Throughout this document, values are a machine-learned model's estimates of what the named functional would produce, not calculations or measurements. Some random noise has been added.

At the estimated r2SCAN level, the impurity-modified work of separation for Ag(111)/rutile-type IrO2(110) with 12.2 atoms of S per square nanometre between film and substrate (remark: not checked against measurements) is 0.60 J/m2.
When the Ta(110)/tetragonal zirconia-type ZrO2(101) stack with Zr at a coverage of 0.56 ML between the layers (remark: this method failed a lab check: a work of adhesion's change between two substrates) is treated with estimated r2SCAN+rVV10, the separation energy per unit area (after relaxation, impurity kept on the side that minimizes the energy) is about 2.31 J/m2.
In this work, the impurity-modified work of separation for the Rh(111)/HfO2(001) (tetragonal zirconia structure) interface with 9.2 Al atoms per square nanometre (remark: this method failed a lab check: a work of adhesion's change between two substrates) at the estimated r2SCAN+rVV10 level is about 2.0 J/m2.
We consider an interface holding 7.8e14 H atoms per square centimetre between Sn(100) and matlockite-type LaOBr(001) (remark: this method failed a lab check: a work of adhesion's change between two substrates), for which the estimated r2SCAN+rVV10 relaxed separation work (lower of the values for leaving the impurity on the film or on the substrate) is 0.27 J/m².
In estimated r2SCAN, the work of separation (relaxed separated slabs minus the joined interface, per unit area, with the impurity on its preferred side) associated with the Ir(001)/corundum-type Al2O3(0001) interface with 10.2 S atoms per square nanometre (remark: not checked against measurements) is about 0.2 J/m².
